Compound	Method	Interface energy E_int [J/m²]
TiSb2 on InAlAs2(001)	ML-r²SCAN	0.82
V2AlC on 4H-SiC(0001)	ML-r²SCAN	0.49
Ca on 6H-SiC(000-1)	ML-r²SCAN	1.07
Pd on GaN(000-1)	ML-r²SCAN	0.07
Sc3Si5 on AlGaAs2(001)	ML-r²SCAN	0.18
RhIn on diamond(111)	ML-r²SCAN	3.91
Ti on 4H-SiC(000-1)	ML-r²SCAN	-1.45
NbIr3 on BeTe(110)	ML-r²SCAN	1.50
Y5Ge3 on Ga2AsP(110)	ML-r²SCAN	-0.79
La on InP(110)	ML-r²SCAN	-3.82
VIr3 on Si(001)	ML-r²SCAN	-0.12
La3Te4 on InAlAs2(001)	ML-r²SCAN	0.39
Nb2Se3 on ZnO(0001)	ML-r²SCAN	0.08
Nb3Ga2 on BeTe(001)	ML-r²SCAN	1.17
ZrGa on Ge(001)	ML-r²SCAN	0.16
LaOs2 on BAs(001)	ML-r²SCAN	-0.69
HfZn2 on GaAs(001)	ML-r²SCAN	0.33
ErH2 on Si(110)	ML-r²SCAN	0.66
IrTe2 on O-terminated diamond(111)	ML-r²SCAN	-1.42
AuCu3 on 3C-SiC(110)	ML-r²SCAN	2.19
ScAs on GaN(10-10)	ML-r²SCAN	1.24
LaIr2 on InAlAs2(110)	ML-r²SCAN	0.25
ScZn on Ga2AsSb(110)	ML-r²SCAN	-0.53
ScPd2Ga on AlP(001)	ML-r²SCAN	0.49